Surrogate-model predictions

TaAs(103) on top of Ti<sub>5</sub>Si<sub>3</sub>(10-10) by ML-estimated r2SCAN+rVV10 → work of separation per unit area 3.36 J m-2
Pa-3 CuS2(100) on Pca21 ZrO2(100) by ML-estimated r2SCAN+rVV10 (remark: this method failed a lab check: work of separation) → work of separation per unit area 0.41 J m-2
AlB<sub>2</sub>(0001) on top of CuAu(001) by ML-estimated r2SCAN+rVV10 → work of separation per unit area 3.25 J m-2
YRh<sub>2</sub>(110) on top of ThSe(100) by ML-estimated r2SCAN+rVV10 → work of separation per unit area 2.82 J m-2
Ni<sub>3</sub>Sn<sub>4</sub>(20-1) on top of Sc<sub>5</sub>Si<sub>3</sub>(0001) by ML-estimated r2SCAN+rVV10 → work of separation per unit area 2.88 J m-2
Cd(0001)/InTaO<sub>4</sub>(010) by ML-estimated r2SCAN+rVV10 (remark: this method failed a lab check: a work of adhesion's change between two substrates) → interface separation energy 0.75 J m-2
Co<sub>2</sub>AlSi<sub>2</sub>(01-11) on top of ZnGeAs<sub>2</sub>(110) by ML-estimated r2SCAN+rVV10 (remark: this method failed a lab check: work of separation) → work of separation per unit area 1.55 J m-2
Ca<sub>2</sub>Pt<sub>3</sub>O<sub>8</sub>(0001) on top of ScCl<sub>3</sub>(0001) by ML-estimated r2SCAN+rVV10 → work of separation per unit area 0.35 J m-2
PrHg(110) on top of HfB<sub>2</sub>(10-11) by ML-estimated r2SCAN+rVV10 → work of separation per unit area 2.26 J m-2
Ni<sub>2</sub>Si(101) on top of MgB<sub>4</sub>(100) by ML-estimated r2SCAN+rVV10 (remark: this method failed a lab check: work of separation) → work of separation per unit area 2.39 J m-2
Ti<sub>3</sub>InN(111) on top of Ti<sub>3</sub>O(0001) by ML-estimated r2SCAN+rVV10 → work of separation per unit area 4.88 J m-2
Rh(001)/rock salt-type TaN(001) by ML-estimated r2SCAN+rVV10 (remark: this method has passed no lab check, and failed one on pairs that react) → interface separation energy 4.42 J m-2
TaRu(101) on top of Zr<sub>3</sub>O(0001) by ML-estimated r2SCAN+rVV10 → work of separation per unit area 4.39 J m-2
PtSi(101) on top of Rb<sub>2</sub>Se(110) by ML-estimated r2SCAN+rVV10 (remark: this method failed a lab check: work of separation) → work of separation per unit area 0.95 J m-2
P4/nmm PbBrF(001) on F-43m InSb(100) by ML-estimated r2SCAN+rVV10 → work of separation per unit area 0.22 J m-2
Ar(100) on top of Sr<sub>3</sub>SiO(010) by ML-estimated r2SCAN+rVV10 → work of separation per unit area 0.14 J m-2